A fitted model's guesses for known or invented materials.

formula	symmetry	functional	negative ratio of transverse to axial strain
Ca₃Zr₅Te₈ (calcium zirconium telluride)	R-3m, rhombohedral	ML-r²SCAN	0.268
Cu2NiSiGe4	I-42m	ML-r²SCAN	0.330